Values estimated by a neural network for real and hypothetical materials (not calculations).

Ge2 Rb2 S5 (C2/c), substitutional Fe impurity at the Rb site, Δμ at the growth limit of lowest defect ΔH$_{f}$
functional: ML-r2SCAN with HSE06 band edges
remark: further charges may be stable
E$_{form}$ at the VBM (q = +2): -0.13 eV

Br5 Sn1 Tl3 (I4/mcm)
functional: ML-r2SCAN+U+rVV10 shifted to the HSE06 gap
predicted E$_{onset}$ − E$_{g}$: 0.169 eV

P1 Te1 (P6$_{3}$/mmc)
functional: ML-r2SCAN
ε′(633 nm): -11.1

F4 Ir1 (P2$_{1}$/c)
functional: ML-r2SCAN+rVV10
mean-field estimate of the ordering temperature: 22.0 K

Mo1 O4 Ta1 (Cmmm)
functional: ML-r2SCAN
minimum lattice contribution to the thermal conductivity: 1.40 W m-1 K-1

Ca1 Lu2 O5 Sr1 (Cmcm)
functional: ML-r2SCAN
electron effective mass m$_{n}$* (density of states): 0.71 m0

K1 S4 V2 (Pmm2)
functional: ML-r2SCAN+rVV10
cohesive energy E$_{c}$: 4.55 eV/atom

Ac1 H1 Li1 Sb1 (P4/nmm)
functional: ML-r2SCAN
effective hole mass parallel to the ab plane: 0.45 m0

CaYHf2N4 (R-3m)
functional: ML-r2SCAN
visible light transmittance of a 10 nm film: 94 %

C1 Ge5 La2 Os1 V4 (P$\bar{6}$m2)
functional: ML-r2SCAN
largest sphere-integrated spin magnetisation: 0.79 μB

Hf1 S1 Se3 W1 (P$\bar{6}$m2), at T = 300 K
functional: ML-r2SCAN+rVV10
lattice component of thermal conductivity (κ$_{l}$): 29.4 W m-1 K-1

Cd2 Ni1 P2 Se8 (I4cm)
functional: ML-r2SCAN
volume magnetization μ$_{0M}$: 0.000 T

La1 Sn1 Ti2 (P6$_{3}$/mmc)
functional: ML-r2SCAN
ratio of bulk to shear moduli (K/G): 1.90

N2 Zn1 Zr1 (P3m1)
functional: ML-r2SCAN
bandgap pressure coefficient α$_{P}$: 0 meV/GPa

ordered YZr$_{0.6}$Ti$_{0.4}$Ge$_{4}$ (Pnn2)
functional: ML-r2SCAN
unscreened Drude ħω_p: 3.35 eV

Co5Si (Cmmm)
functional: ML-r2SCAN
longitudinal sound velocity: 6.25 km/s